Estimated by a model fitted to DFT

At the surrogate r2SCAN+rVV10 level, CuZn(110) on TiN(001) (rock salt structure) (remark: this method has passed no lab check, and failed one on pairs that react) shows a work of separation of 1.65 J m⁻².